# Machine-learning estimates for materials that may not exist (not calculations)

interface of Ge0.28125Si0.71875 with Si, coherently strained to (001)-oriented Si0.90625Ge0.09375 / ML-HSE06 + spin-orbit coupling (remark: this method failed a lab check) / E_v(first layer) - E_v(second layer) 0.26 eV
In0.9375Al0.0625P/Al0.1875Ga0.8125P on GaAs(001) / ML-HSE06 + spin-orbit coupling (remark: this method failed a lab check) / E_v(first layer) - E_v(second layer) 0.05 eV